ML estimates for real and hypothetical materials

Cs2SSe2Ti [P-1], (1-10) face, from the bulk band edges by ML-HSE => ionization energy 4.72 eV